Neural-network predictions for possibly hypothetical materials.

amorphous hafnium magnesium lanthanum oxide (Hf0.5Mg0.28La0.22O1.61)
functional: ML-r²SCAN
remark: a learned potential made the glass
static dielectric constant: 19.0

MgHg4S5 (I-4m2), (100) surface, from the bulk band edges
functional: ML-HSE
ionization energy: 6.19 eV